ML-r2SCAN predicts that La3Ti/HfO2 (remark: a learned potential made the glass) has a unrelaxed work of separation of 3.28 J/m².